Values estimated by a neural network for materials that may not exist:

Crystal, Space group, Theory, Remark, Result
Ca2CdSi3Ni3Ge6, P4mm, ML-DFT-r2SCAN, -, shear modulus 36.2 GPa
Bi3Pt/Al2O3, -, ML-DFT-r2SCAN, a learned potential made the glass, unrelaxed work of separation 0.17 J/m²